Calculated results with some random noise added

We ran approximate HSE06 on a complex of the Mo_In substitutional defect and Hf occupying one In site at nearest-neighbour separation in bixbyite In2O3 and found that its transition level above valence band (+3/+2) is 2.52 eV.

We ran approximate HSE06 on the nearest-neighbour configuration of N at a site normally held by Ge and interstitial H in diamond-cubic Ge (remark: N_Ge–H_i(-1) may not be converged) and found that its 0/-1 ionization level above the VBM is 0.89 eV.

When a complex of substitutional La on the Hf sublattice and Zr replacing a Hf atom in polar orthorhombic HfO2 is calculated with approximate HSE06 (remark: the host may rearrange around La_Hf–Zr_Hf(+1); the host may rearrange around La_Hf(+1)), the energy gain upon La_Hf(+1) + Zr_Hf(0) → La_Hf–Zr_Hf(+1) is 0.01 eV.

When Ga on Hf's site next to W on Hf's site in Hf0.5Zr0.5O2 in hafnia's polar orthorhombic form, with Hf and Zr in alternate (001) planes is calculated with approximate HSE06 (remark: a level of Ga_Hf–W_Hf may be missing), the transition level for +2/+1 relative to the VBM is 0.21 eV.

When Re_Ni with a neighbouring V_Ni in Ni in Fm-3m (fcc) is calculated with approximate r2SCAN, the long-range migration barrier (in all three dimensions) is 1.83 eV.

When O_C bound to a nearest-neighbour C vacancy in charge state +2 in 3C-SiC is calculated with approximate r2SCAN, the hopping barrier for long-range diffusion (in all three dimensions) is 4.99 eV.

We ran approximate HSE06 on the Zn_Al-V_Al pair [-4] in AlN in P63mc (wurtzite) (remark: The guest and the vacancy have formal charges of one sign, so they may repel, and be kept together only by the definition) and found that its diffusion barrier (within the (0 0 1) plane) is 2.04 eV.

When Ge on Ga's site next to In on Ga's site in wurtzite GaN in P63mc is calculated with approximate HSE06, the binding energy of the neutral pair is 0.28 eV.

When the Hf_Si-P_Si pair in α-quartz SiO2 is calculated with approximate HSE06 (remark: Hf_Si–P_Si(-1) has rearranged away from the named sites; the host may rearrange around Hf_Si–P_Si(-1)), the charge transition level (+1/-1) below the conduction band minimum is 2.39 eV.

We ran approximate HSE06 on a H_i interstitial in zinc-blende InP and found that its +1/-1 thermodynamic level (from VBM) is 1.26 eV.

We ran approximate HSE06 on the P_Si-P_Si pair in zircon-type ZrSiO4 (remark: some electrons of P_Si–P_Si(-4) may be the host's own; P_Si–P_Si(-4) may not be converged) and found that its -2/-4 charge-state transition energy above the VBM is 6.02 eV.

When Mg substituting for B adjacent to a single N vacancy in cubic BN is calculated with approximate HSE06 (remark: v_N can rearrange into a lower defect), the pair binding energy (Mg_B(0) + v_N(+2) → Mg_B–v_N(+2)) is 3.51 eV.

We ran approximate HSE06 on a vacancy on the Ti site paired with interstitial H in tetragonal SrTiO3 (remark: sensitive to the host's soft mode; the perfect host can distort, which the reference lacks; the host may rearrange around v_Ti–H_i(+1)) and found that its +1/-3 level below the conduction band minimum is 2.65 eV.

When Zn occupying one Si site immediately neighbouring an interstitial O atom in diamond cubic Si is calculated with approximate HSE06, the binding energy (positive if they attract) (Zn_Si(-2) + O_i(0) → Zn_Si–O_i(-2)) is 0.2 eV.

We ran approximate HSE06 on N at a site normally held by O directly beside the Si_Ga substitutional defect in beta-Ga2O3 and found that its defect-pair binding energy for N_O(+1) + Si_Ga(+1) → N_O–Si_Ga(+2) is -0.87 eV.

We ran approximate HSE06 on one Ta atom in place of a host Zr atom as a nearest neighbour of one Ca atom in place of a host Zr atom in monoclinic ZrO2 (remark: the host may rearrange around Ca_Zr–Ta_Zr(+1); the host may rearrange around Ca_Zr(0)) and found that its binding energy (positive if they attract) (Ca_Zr(0) + Ta_Zr(+1) → Ca_Zr–Ta_Zr(+1)) is 0.33 eV.

We ran approximate HSE06 on N substituting for O next to a single C atom replacing O in corundum (Al2O3) and found that its binding energy of the -2 complex is -0.61 eV.

When the Al_Zn substitutional defect in the first coordination shell of substitutional Cl on the S site in zinc-blende ZnS is calculated with approximate HSE06 (remark: the host may rearrange around Al_Zn–Cl_S(0)), the binding energy of the pair in charge state 0 is 0.13 eV.

When the B_C-O_C pair in diamond (C) is calculated with approximate HSE06, the pair binding energy at total charge +1 is 3.66 eV.

We ran approximate r2SCAN on Nb_Ti bound to a nearest-neighbour Ti vacancy in C54 TiSi2 and found that its migration barrier (in all three dimensions) is 4.6 eV.

When the F_O substitutional defect next to a vacancy left by a missing O atom in rock-salt MgO is calculated with approximate HSE06 (remark: at or just beyond a band edge in HSE06), the position of the +1/0 level above the VBM is 6.38 eV.

When Hf at a site normally held by La and substitutional N on the O site side by side in hexagonal La2O3 is calculated with approximate HSE06, the +3/0 thermodynamic level below the CBM is 3.7 eV.

We ran approximate r2SCAN on vacancy-mediated Zn_Ga (V_Ga partner) carrying total charge -4 in zinc-blende GaP (remark: The guest and the vacancy have formal charges of one sign, so they may repel, and be kept together only by the definition) and found that its energy barrier for diffusion (excluding formation) (in all three dimensions) is 1.98 eV.

When a complex of a Cl atom occupying a Te site and a V_Te vacancy in zinc-blende CdTe is calculated with approximate HSE06 (remark: the host may rearrange around Cl_Te–v_Te(+1); the host may rearrange around Cl_Te–v_Te(-1)), the location of ε(+1/-1) above the valence band edge is 1.25 eV.